formula; space group; system; theory; remark; result
a-HfO2 covered by crystalline HfN; -; -; ML-r²SCAN; "a learned potential made the glass; this method failed a lab check"; eWF 3.5 eV
Cu(111) on Li3PO4(110) (lithiophosphate structure); -; -; ML-r2SCAN+rVV10 with HSE06 band edges; -; ΦBn 4.8 eV
In2OF4; #2; -; ML-r2SCAN+rVV10; -; elastic shear modulus 39 GPa
PbZn7Al16O32; #4; at 300 kelvin; ML-r²SCAN; -; lattice contribution to thermal conductivity in the isotopically pure limit 7 W/mK
CsGaCr2O8; C2/m; -; ML-r²SCAN; -; electron band mass 3 m₀
Mn4S3CuSb4; #6; -; ML-r²SCAN; -; estimated band-gap energy 0.0 eV
HfTaGe2(01-15); #166; -; ML-BEEF-vdW, on RPBE's structures; -; BEEF-vdW hydrogen adsorption energy E_ads -0.4 eV
C10H10Cl4N6Ca; #5; -; ML-r2SCAN+rVV10; -; hole eff. mass 8 m₀
NbSnAs(001); #129; -; ML-GGA-PBEsol; -; specific surface energy 0.8 J m-2
TaNb8Ag3Te6Se12(001); #1; -; ML-r²SCAN; -; specific surface energy 0.3 J m-2
cadmium monosulfide (CdS); #216; Cd vacancy migration, ion charge: 2, path: the easiest; ML-r2SCAN on a learned potential's paths; -; E_mig 0.9 eV
HgBe2Te2; #166; -; ML-r2SCAN+D4; -; elastic shear modulus 13 GPa
iridium (Ir); #225; dilute limit of Ru doping; ML-r²SCAN; -; heat of solution ΔH_sol from the pure element -0.2 eV
NiAs2/Si(111) interface, with Mo segregation; -; -; ML-r2SCAN with HSE06 band edges; this method failed a lab check; ΦBn 0.5 eV
silver aluminum ditelluride (AgAlTe2); #20; -; ML-r2SCAN and r2SCAN+rVV10; -; ε∞ 7.8
MgRuSbO6; #102; -; ML-r2SCAN, without spin-orbit coupling, over all directions; -; electron band mass 2.1 m₀